a-In₂₃Ga₁₀Te₆₇ by ML-r2SCAN (remark: a learned potential made the glass) → static relative permittivity ε_r 23
amorphous 44.1HfO₂·31.6GeO₂·13Al₂O₃·11.3ZrO₂ by ML-r2SCAN+rVV10 (remark: a learned potential made the glass) → Young's modulus of elasticity 123 GPa
Pt₃Sn (111) coating on lithium tantalate (101̄0) (lithium niobate structure) by ML-r2SCAN+rVV10 with HSE06 band edges → n-type Schottky barrier height 2.0 eV
Nd₂(Ga₂O₄)₃·6H₂O (P1̄) by ML-HSE06 (remark: 4f levels left out) → estimated energy gap 5.4 eV
La-Ga-Cu-Ni compound La₆Ga₇CuNi₇ (P6₃/m) by ML-r2SCAN → formation energy -0.5 eV atom⁻¹
Ca₂SiC (C2/m), (4 0 1)-oriented surface by ML-PBEsol → electron work function 2.9 eV
amorphous S93Sc7 oxynitride with 23% N by ML-HSE06 (remark: a learned potential made the glass) → estimated band gap (tail states included) 4.2 eV
Pnma cobalt monoboride (210) deposited on R3̄m lithium cobalt oxide (101̄4) by ML-r2SCAN+rVV10 with HSE06 band edges (remark: this method failed a lab check) → n-type Schottky barrier height 1.9 eV
dicobalt silicide–diamond (111) interface by ML-r2SCAN → specific interfacial energy 3.6 J m⁻²
cadmium hafnate (CdHfO₃) (P4mm), (2 1 0)-oriented surface by an ML model of the study of adsorption in HSE06 (starting from r2SCAN+rVV10's structures) → energy of adsorption of CO from the Heyd–Scuseria–Ernzerhof (HSE06) functional -0.6 eV
Pm-3m Ca3PN(110) on Pm-3m BaSnO3(100) by ML-r2SCAN+rVV10 with HSE06 band edges → VBM of Ca₃PN relative to BaSnO₃ 2.9 eV
diindium trisulfide (In₂S₃) (Cc), neutral S vacancy (V_S), S-rich regime by ML-r2SCAN → defect formation energy 1.3 eV
PbCe2Si2S8 (C2/c), temperature: 300 by ML-r2SCAN+rVV10 → isotropic average of the lattice thermal conductivity tensor at room temperature without isotopic disorder (phonon Boltzmann equation, r2SCAN meta-GGA) 0.8 W/(m·K)
amorphous Si76Y20Ta4 oxynitride with 22% N by ML-r2SCAN (remark: a learned potential made the glass) → estimated band gap (tail states included) 3.5 eV
Sb₂P₃N₇ (C2/c) by ML-HSE06 → estimated energy gap 3.1 eV
Ag3SbSe2S2 (C2) by ML-r2SCAN+rVV10 → hole mass 0.9 mₑ
In₂BrF (P2₁/m) by ML-r2SCAN+rVV10 → electron effective mass m* 0.3 mₑ
Cd₀.₆₂₅Zn₀.₃₇₅Se/In₀.₁₈₇₅Al₀.₈₁₂₅As₀.₁₈₇₅Sb₀.₈₁₂₅ heterostructure (substrate: InAs₀.₉₃₇₅Sb₀.₀₆₂₅(110)) by ML-HSE06 with spin–orbit coupling (remark: this method failed a lab check) → CBM of In₀.₁₈₇₅Al₀.₈₁₂₅As₀.₁₈₇₅Sb₀.₈₁₂₅ relative to Zn₀.₃₇₅Cd₀.₆₂₅Se 1.2 eV
K₂Rb₆NaIn₃F₁₈ (Fm3̄m) by ML-r2SCAN → optical dielectric constant calculated with r2SCAN 2.0
cobalt (0001)/1L gallium telluride junction by ML-r2SCAN+rVV10 → unrelaxed interfacial cleavage energy 1.0 J m⁻²
Hf-Rh-Ag compound Hf₈Rh₃Ag (P4/mmm), (2 1 0)-oriented surface by ML-r2SCAN → electron work function 3.9 eV
lithium thallium sulfide (LiTlS) (Fddd), (1 1 1)-oriented surface, from the bulk band edges by ML-r2SCAN → ionization energy 4.2 eV
BiBSe3O9 (P21/c) by ML-r2SCAN → electron effective mass m* 2.0 mₑ
amorphous SiO2/HfO2 with an oxide layer of 75% Gd and 25% Mg by ML-r2SCAN (remark: a learned potential made the glass; this method failed a lab check; the HfO2 is largely crystalline) → threshold-voltage change (ΔV_TH) -0.44 V
Sn-Zr-Ga compound Sn₂ZrGa (R3̄), Snᵢ diffusion, path: the easiest by ML-r2SCAN on a learned potential's paths → E_m 0.2 eV
amorphous 82.4TeO₂·17.6La₂O₃ by ML-r2SCAN (remark: a learned potential made the glass) → energy of formation per atom -2.0 eV atom⁻¹
Hf3Au3Bi4 (I-43d), Hf on Au's site by ML-r2SCAN+rVV10 with HSE06 band edges (remark: further charges may be stable) → (+/0) level relative to the valence band maximum 0.7 eV
crystalline zinc on a-HfSiO₄ by ML-r2SCAN (remark: a learned potential made the glass; this method failed a lab check) → Φ_m,eff 4.2 eV
cobalt aluminum oxide (CoAl₃O₆) (Ia3̄), Si incorporated on the Al sublattice (Si_Al) by ML-r2SCAN+rVV10 with HSE06 band edges (remark: further charges may be stable) → (+/0) level relative to the valence band maximum 3.5 eV
yttrium scandium aluminum oxide (Y₂ScAlO₆) (P4₂), (1 0 0)-oriented surface by ML-r2SCAN → ionization energy 5.9 eV
La₃MgMn₄NiPt₃ (Imma) by ML-r2SCAN → rigidity modulus 33 GPa
MnNb₂SnP₄O₁₆ (P1) by ML-r2SCAN+U → electron effective mass m* 11 mₑ